{"compound": "DyFeO3", "space_group": "P-1", "method": "ML-HSE06", "high-frequency dielectric constant ε_∞": 4.55}
{"compound": "Rb2AgTaS4", "space_group": "Fddd", "method": "ML-r²SCAN", "high-frequency dielectric constant ε_∞": 3.79}
{"compound": "monoclinic Y₃Al₃In₂As₄P₄", "space_group": "C2/c, monoclinic", "method": "ML-r²SCAN", "high-frequency dielectric constant ε_∞": 11.1}
{"compound": "hexagonal Ga₄SiC₄", "space_group": "P6₃mc, hexagonal", "method": "ML-r²SCAN", "ε_∞ (r2SCAN)": 8.0}